Machine-learning estimates (not simulated directly)

Within ML-HSE06, Cs4I2O9 [No. 194] is found to have an electronic permittivity of 2.66.
NaCd2GaTe4 [I-42m] was studied in ML-r2SCAN, where its electronic permittivity equals 6.85.
Within ML-r2SCAN, Ba3ZnPdO6 [Cm] is found to have an electronic permittivity of 4.87.
Within ML-r2SCAN, ZnTa2O6 [No. 136] is found to have an electronic permittivity by r2SCAN of 5.00.
Sr3Dy4O9 [R32] was studied in ML-r2SCAN, where its electronic permittivity equals 3.73.
Pb2CeCl8 [No. 12] was studied in ML-r2SCAN, where its electronic permittivity by r2SCAN equals 4.24.
Rb2Nb2Ga2BiO11 [No. 12] was studied in ML-r2SCAN, where its electronic permittivity by r2SCAN equals 4.38.
Within ML-r2SCAN, Ca3VN3 [No. 63] is found to have an electronic permittivity of 7.23.
Within ML-r2SCAN, Ti2Ru3Sb2 [No. 160] is found to have an electronic permittivity of 25.5.
YAgSnTe3 [P21/m] was studied in ML-r²SCAN and r²SCAN+rVV10, where its electronic permittivity equals 12.7.
Mg3OS2 [No. 9] was studied in ML-r2SCAN, where its electronic permittivity equals 3.65.
Within ML-r²SCAN and r²SCAN+rVV10, C10H16K4N2O10 [No. 2] is found to have an electronic permittivity of 2.41.